Surrogate-model predictions

Q: What does estimated HSE06 give for the first-neighbour pair formed by the F_i defect and Sc on the Hf sublattice in Hf0.5Zr0.5O2 in hafnia's polar orthorhombic form, with Hf and Zr in alternate (001) planes?
A: The energy gain upon Sc_Hf(-1) + F_i(-1) → Sc_Hf–F_i(-2) is 0.03 eV.

Task: estimate the ML-HSE06 result for substitutional lithium on the hafnium sublattice paired with lutetium replacing a hafnium atom in polar orthorhombic HfO2.
Answer: binding energy of the complex formed via Li_Hf(-3) + Lu_Hf(-1) → Li_Hf–Lu_Hf(-4) -0.36 eV

Q: What does ML-estimated HSE06 give for In at a site normally held by Si in the first coordination shell of interstitial O in 4H-SiC (P63mc)?
A: The binding energy when E_F lies at mid-gap is -0.06 eV.

Task: estimate the ML-predicted HSE06 result for N at an O site next to W at a La site in hexagonal La2O3 (remark: shallow levels aren't counted).
Answer: +8/+7 level, VBM-referenced 0.71 eV

Q: What does ML-estimated HSE06 give for the Cu_i-N_i complex in α-Al2O3?
A: The energy gain upon Cu_i(+2) + N_i(0) → Cu_i–N_i(+2) is 0.79 eV.

Task: estimate the ML-HSE06 result for the +2 state of mobile interstitial Cd in In2O3 (bixbyite).
Answer: kinetic barrier to long-range diffusion 0.72 eV

Q: What does surrogate r2SCAN give for Lu_int [+3] in GaN (wurtzite)?
A: The migration barrier is 1.49 eV.

Task: estimate the ML-HSE06 result for the V_Mo defect and a single Si atom replacing Mo side by side in 2H-MoS2 (P63/mmc) (remark: shallow levels aren't counted).
Answer: thermodynamic charge transition level (-2/-3) from the valence band 1.25 eV